Surrogate-model predictions

Task: estimate the surrogate r2SCAN result for the Si interstitial with charge -2 in HfO2 (polar orthorhombic).
Answer: migration barrier 0.97 eV

Q: What does ML-HSE06 give for substitutional Li on the Si sublattice beside Ge substituting for Si in α-quartz SiO2 (remark: shallow levels aren't counted)?
A: The transition level above valence band (-2/-3) is 4.22 eV.

Task: estimate the ML-estimated HSE06 result for the nearest-neighbour pair of a single Te atom replacing Ge and Bi at a site normally held by Ge in germanium.
Answer: binding energy when E_F lies at the valence band's top -0.69 eV

Task: estimate the surrogate HSE06 result for As on O's site next to Y on Ti's site in tetragonal SrTiO3 (remark: shallow levels aren't counted).
Answer: +6/+4 level, VBM-referenced 0.85 eV

Q: What does ML-HSE06 give for one F atom in an interstitial position in the first coordination shell of the Cd-on-Si substitution in 4H-SiC?
A: The binding energy (attraction positive) for Cd_Si(0) + F_i(-1) → Cd_Si–F_i(-1) is 1.37 eV.

Task: estimate the ML-predicted r2SCAN result for N_As with a neighbouring V_As in charge state -1 in AlAs (space group F-43m) (zinc-blende).
Answer: energy barrier for diffusion (excluding formation) 2.58 eV

Task: estimate the surrogate HSE06 result for nitrogen in place of one gallium atom beside substitutional germanium on the gallium sublattice in wurtzite GaN (space group P63mc) (remark: shallow levels aren't counted).
Answer: thermodynamic +2/+1 level above the valence band 1.19 eV

Task: estimate the ML-estimated HSE06 result for F on the O sublattice directly beside interstitial Cu in α-Al2O3.
Answer: binding energy (positive if they attract) (F_O(+1) + Cu_i(-1) → F_O–Cu_i(0)) 1.78 eV

Task: estimate the ML-predicted r2SCAN result for Se migration by the interstitial mechanism in BN (space group P63/mmc) (hexagonal, charge +1).
Answer: activation energy for migration 0.31 eV

Task: estimate the surrogate r2SCAN result for interstitially diffusing N [0] in ZnS (space group F-43m) (zinc-blende).
Answer: rate-limiting migration barrier 1.51 eV

Task: estimate the ML-predicted HSE06 result for the first-neighbour pair formed by the Cu_i defect and an interstitial Fe atom in beta-Ga2O3 (space group C2/m) (remark: shallow levels aren't counted).
Answer: +3/+2 charge-state transition energy above the VBM 1.74 eV

Task: estimate the surrogate HSE06 result for Cd on Si's site next to Ge on Si's site in β-Si3N4.
Answer: energy released by the reaction Cd_Si(0) + Ge_Si(0) → Cd_Si–Ge_Si(0) 0.07 eV

Q: What does estimated HSE06 give for a nearest-neighbor pair of substitutional Ti on the Hf sublattice and Cu on the Hf site in HfZrO4 (space group Pc) (an ordered alloy) (remark: shallow levels aren't counted)?
A: The -2/-3 ionization level above the VBM is 2.85 eV.

Q: What does estimated HSE06 give for the nearest-neighbour pair of Bi on the Si sublattice and interstitial Na in c-Si?
A: The binding energy (Fermi level at mid-gap) is -0.34 eV.

Q: What does ML-predicted HSE06 give for silicon in place of one cerium atom next to interstitial chlorine in ceria (CeO2) (space group Fm-3m) (remark: shallow levels aren't counted)?
A: The transition level above valence band (+3/+2) is 0.55 eV.

Task: estimate the ML-r2SCAN result for B in interstitial configuration, q = -1 in bulk 2H-WSe2.
Answer: migration energy 1.27 eV

Task: estimate the estimated HSE06 result for the nearest-neighbour configuration of Na occupying one Sn site and C on the O sublattice in rutile SnO2 (space group P42/mnm).
Answer: neutral-state association energy 7.57 eV

Task: estimate the ML-HSE06 result for a complex of a Se atom occupying a C site and a K_i interstitial in diamond (remark: shallow levels aren't counted).
Answer: energy of the 0/-1 transition below the conduction band bottom 0.46 eV

Task: estimate the estimated HSE06 result for Br substituting for O and substitutional S on the O site on neighbouring sites in rhombohedral perovskite LaAlO3.
Answer: binding energy (positive if they attract) (Br_O(+1) + S_O(+6) → Br_O–S_O(+7)) -0.33 eV

Q: What does ML-r2SCAN give for Sb on interstitial sites carrying total charge +1 in Cu2O (cuprite)?
A: The migration energy is 0.59 eV.

Task: estimate the ML-estimated HSE06 result for Cr at an interstitial site in the first coordination shell of Sr occupying one Zn site in wurtzite ZnO (space group P63mc).
Answer: binding energy for E_F pinned at mid-gap 0.12 eV

Q: What does ML-estimated HSE06 give for the Be_In-Ga_In complex in bixbyite In2O3?
A: The pair binding energy for a Fermi level at the host's own trapped hole's level is 0.1 eV.

Q: What does ML-predicted HSE06 give for one Mg atom in place of a host B atom and C occupying one As site on neighbouring sites in zinc-blende BAs?
A: The binding energy (positive if they attract) (Fermi level at the conduction band's bottom) is 0.2 eV.

Task: estimate the ML-estimated HSE06 result for one Mo atom in place of a host Si atom adjacent to a single Al atom replacing Si in HfSiO4 (space group I41/amd) (remark: shallow levels aren't counted).
Answer: ε(+1/0) above the valence band maximum 3.38 eV